Estimates, from a fitted model

Each compound, then its ML-estimated band gap [electron volts]
NaZnBO3 | 3.24
AuGeKSe3 | 1.90
Ba5CdSe6 | 2.83
SiAsS3 | 2.51
MgHg2S3 | 2.01
CaW0.46Mo0.54O4 | 4.37
Mn11Ge1.9Si17.1 | 0.73
Al0.12Ga0.38In0.5P0.8Co0.2 | 1.11
Ca2GaAgO4 | 3.04
Lu3InS6 | 2.44
CaV0.05P0.95NO2 | 3.46
Y0.25P0.75O1.4H0.2 | 6.15
AlAg2InTe4 | 1.53
AgBi2AuO5 | 1.84
Cd3Ga10Te2Se20 | 2.25
Eu2HfS4 | 1.32
K2NaYbCl6 | 3.72
CsCd5GaTe4Se3 | 1.63
MnCH3Cl | 4.13
Li4Sn6Mo3O17 | 2.05
Cs3NdS3O12 | 6.82
Dy3Al0.99Ga0.01S6 | 2.92
Al2Ag2Bi2Se3Cl8 | 1.99
Pb0.25Ge0.75Ta2O6 | 3.33
MoS1.3Te0.7 | 1.44
KSmGeSe3.7O0.3 | 2.25
GdV1.98P0.02BiO8 [I41/amd, no. 141] | 2.73
Tb0.3Eu0.7I3 | 1.91
Li0.45Cu1.55ZnSnS4 | 1.62
YbLuAg2Cl8 [I41/a, no. 88] | 3.63
Ti0.99Co0.01O2 | 3.17
SnSiTe3 | 0.73